Learned estimates of DFT results for possibly hypothetical materials (not calculations):

Q: What does ML-r2SCAN+rVV10 with HSE06 band edges give for trigonal Mg3Nb6O11(0001) covered by rhombohedral Bi2Te3(0001)?
A: The valence offset (film less substrate) is -0.62 eV.

Q: What does an ML model of a dielectric-dependent hybrid + spin-orbit coupling give for the β-Ga2O3/β-Ga0.5Al1.5O3 interface grown on β-Al0.25Ga1.75O3(001) (remark: this method failed a lab check)?
A: The hole barrier from the first layer into the second is 0.28 eV.

Task: estimate the ML-RPBE result for Mo2N3 (0001) (space group No. 194).
Answer: adsorption energy of H by RPBE -1.30 eV

Task: estimate the ML-r2SCAN+rVV10 result for amorphous Ta73Ti19Hf8 at 2.803 g/cm³ (remark: a learned potential made the glass).
Answer: formation energy 0.42 eV/atom

Q: What does ML-r2SCAN give for a solid solution of lanthanum in aluminum at a temperature of 650 K?
A: The free energy of segregation to grain boundaries is -1.80 eV.

Task: estimate the ML-RPBE result for the (111) surface of MgZrZn2 (space group P4/mmm).
Answer: adsorption energy of H by RPBE -0.60 eV

Task: estimate the ML-r2SCAN result for a dilute Pd solute in Ag (space group Fm-3m).
Answer: heat of solution from its element -0.22 eV

Q: What does ML-r2SCAN+rVV10 give for 1L SnSe2 contacted by Zn(10-10)?
A: The unrelaxed work of separation is 0.64 J/m².